Surrogate-model predictions

| formula | method | remark | work of separation per unit area [J m⁻²] |
|---|---|---|---|
| orthorhombic Ba2ZnSb2(010)/cubic ScN(100) interface | ML-estimated r2SCAN+rVV10 | - | 0.57 |
| monoclinic Pt5Se4(001)/cubic Ir(111) interface | ML-estimated r2SCAN+rVV10 | - | 2.31 |
| monoclinic HfZrO4(001) [ferroelectric hafnia (100)]/orthorhombic SrN6(011) interface | ML-estimated r2SCAN+rVV10 | - | 0.72 |
| orthorhombic LaYO3(100)/monoclinic As2S3(010) interface | ML-estimated r2SCAN+rVV10 | - | 0.59 |
| cubic FeRh(100)/L10 MnPt(110) interface | ML-estimated r2SCAN+rVV10 | - | 3.78 |
| cubic YZn(110)/fcc Cu(110) interface | ML-estimated r2SCAN+rVV10 | - | 3.29 |
| Fm-3m SrCl2(111) on P21 Te2O5(10-1) | ML-estimated r2SCAN+rVV10 | - | 0.46 |
| Fd-3m HfMo2(111) on Fd-3m Ti2C(111) | ML-estimated r2SCAN+rVV10 | - | 5.74 |
| tetragonal Sn(110)/trigonal HfTe2(0001) interface | ML-estimated r2SCAN+rVV10 | - | 0.38 |
| tetragonal TiH2(101)/hexagonal MoS2(0001) interface | ML-estimated r2SCAN+rVV10 | this method failed a lab check: work of separation | 1.26 |
| Cmcm YGe(010) on P63/mmc ZrNi3(10-10) | ML-estimated r2SCAN+rVV10 | - | 3.24 |
| hexagonal Ho(10-10)/hexagonal Nb3Te4(10-10) interface | ML-estimated r2SCAN+rVV10 | - | 2.35 |
| fluorite-type PtIn2(110)/orthorhombic W2C(111) interface | ML-estimated r2SCAN+rVV10 | - | 2.87 |
| cubic FeNi3(100)/hexagonal PdTe(10-10) interface | ML-estimated r2SCAN+rVV10 | - | 2.33 |
| cubic PdCu3(100)/cubic SrTiO3(100) interface | ML-estimated r2SCAN+rVV10 | this method failed a lab check: work of separation | 1.49 |
| cubic Cu3Au(111)/hexagonal CrSb(0001) interface | ML-estimated r2SCAN+rVV10 | - | 2.31 |
| P63/mmc Hf3Al3C5(0001) on Im-3m Fe(111) | ML-estimated r2SCAN+rVV10 | - | 3.13 |
| cubic SrHg(100)/fcc Rh(111) interface | ML-estimated r2SCAN+rVV10 | - | 2.8 |
| cubic ZnAl2O4(110)/orthorhombic RbO(001) interface | ML-estimated r2SCAN+rVV10 | - | 0.59 |
| tetragonal TiSb2(112)/cubic SrMnO3(111) interface | ML-estimated r2SCAN+rVV10 | this method failed a lab check: work of separation | 2.45 |
| tetragonal Cr5B3(112)/scheelite CaWO4(101) interface | ML-estimated r2SCAN+rVV10 | this method failed a lab check: work of separation | 1.46 |
| rock-salt ThP(100)/A15 Nb3Te(100) interface | ML-estimated r2SCAN+rVV10 | - | 2.25 |
| TaN(10-10) (P-6m2)/tetragonal CuGaSe2(103) interface | ML-estimated r2SCAN+rVV10 | this method failed a lab check: work of separation | 0.56 |
| hexagonal La(0001)/trigonal BaMg2Bi2(0001) interface | ML-estimated r2SCAN+rVV10 | this method failed a lab check: work of separation | 1.45 |